Estimates, from a fitted model

For each compound: ML-estimated compression modulus [GPa]; ML-estimated fusion temperature [kelvins]; ML-estimated room-temperature thermal conductivity [W/(m K)]
CoH6BrO4 is 31 594 2.03
Ca3BaO is 28 1223 15.4
V0.5Mo0.5 is 220 2358 99
P6422 Ge2Cr is 120 1228 3.99
HfSrSi3O9 is 120 1952 2.41
Rh1.08Ge0.95Ga0.05 is 170 1464 8.4
Hg5Mn is 43 526 11.0
Mn2.2356Zr0.1944Fe0.47Ca0.12Al1.98Si3O12 is 180 1693 4.21